Surrogate-model predictions

- P4/mbm Mo3B2(100) on R-3m LiRhO2(10-14): ML-r²SCAN+rVV10 (remark: this method failed a lab check: work of separation) work of separation per unit area 4.03 J m-2
- hexagonal AuSn (10-10)/δ-Ni2Si (100): ML-r²SCAN+rVV10 work of separation per unit area 2.26 J m-2